Surrogate-model predictions

Calculations on interstitial Co beside a La_Hf substitution in polar orthorhombic HfO2 with ML-predicted HSE06 (remark: shallow levels aren't counted) yield a position of the -3/-4 level above the VBM of 5.96 eV. Calculations on substitutional Mg on the Si site and Cu substituting for Si side by side in α-quartz SiO2 (P3221) with ML-predicted HSE06 (remark: shallow levels aren't counted) yield a ε(-1/-2) − E_V of 3.62 eV. With surrogate HSE06, we obtain for a nearest-neighbor pair of a F atom at an interstitial site and a P_F substitution in CaF2 (Fm-3m) (remark: shallow levels aren't counted) a -2/-3 level relative to the VBM of 6.47 eV. With ML-predicted HSE06, we obtain for a vacancy left by a missing S atom as a nearest neighbour of substitutional Nb on the Mo site in bulk 2H-MoS2 (remark: shallow levels aren't counted) a ε(-1/-2) referenced to the valence band edge of 1.34 eV. Calculations on a Pd_C substitution next to Te at a Si site in 3C-SiC (F-43m) with ML-estimated HSE06 (remark: shallow levels aren't counted) yield a transition level above valence band (+1/0) of 1.18 eV. With ML-predicted HSE06, we obtain for the 1NN complex of a single Si vacancy with a single Cr interstitial in diamond cubic Si (Fd-3m) (remark: shallow levels aren't counted) a transition level above valence band (+1/0) of 0.27 eV. With surrogate HSE06, we obtain for Li on Al's site next to interstitial N in α-Al2O3 (remark: shallow levels aren't counted) a location of ε(-2/-3) above the valence band edge of 4.84 eV. Calculations on a nearest-neighbor pair of interstitial H and C at an Al site in wurtzite AlN with ML-estimated HSE06 (remark: shallow levels aren't counted) yield a thermodynamic -2/-4 level above the valence band of 5.55 eV. Calculations on Fe on La's site next to Mo on La's site in hexagonal La2O3 with surrogate HSE06 (remark: shallow levels aren't counted) yield a -2/-3 thermodynamic level (from VBM) of 4.73 eV. Calculations on the Cr_i-N_i pair in wurtzite BeO (P63mc) with ML-HSE06 (remark: shallow levels aren't counted) yield a transition level above valence band (-3/-5) of 9.49 eV. With ML-estimated HSE06, we obtain for substitutional Ca on the Ga sublattice paired with a Li_Zn substitution in InGaZnO4 (P2/m) (an ordered alloy) (remark: shallow levels aren't counted) a ε(+1/0) referenced to the valence band edge of 0.43 eV. With surrogate HSE06, we obtain for one C atom in an interstitial position in the first coordination shell of In at a site normally held by Zr in monoclinic ZrO2 (remark: shallow levels aren't counted) a transition level above valence band (-2/-3) of 3.86 eV. With ML-estimated HSE06, we obtain for the nearest-neighbour configuration of the K-on-Si substitution and one Mg atom in place of a host Si atom in β-Si3N4 (P63/m) (remark: shallow levels aren't counted) a transition level above valence band (-3/-4) of 3.31 eV. With ML-HSE06, we obtain for the nearest-neighbour pair of Sr substituting for Zn and the Te monovacancy in zinc-blende ZnTe (remark: shallow levels aren't counted) a +2/0 level, VBM-referenced of 1.02 eV. With ML-estimated HSE06, we obtain for the Ge_Mg-In_Mg complex in rock-salt MgO (remark: shallow levels aren't counted) a transition level for 0/-1 relative to the VBM of 5.66 eV. With ML-predicted HSE06, we obtain for the Hf_Ga-Ti_Ga pair in wurtzite GaN (remark: shallow levels aren't counted) an energy of the +2/+1 transition above the valence band top of 2.32 eV.